ML-r2SCAN gives amorphous IGZO (Ga:Zn:In = 38:36:26) (remark: a learned potential made the glass) an ε(0) of 13.3.

ML-r2SCAN+rVV10 gives I4/mmm Th2N2Te (101) deposited on C2/c YNbO4 (22-1) (remark: this method failed a lab check) a W_sep of 1.29 J/m2.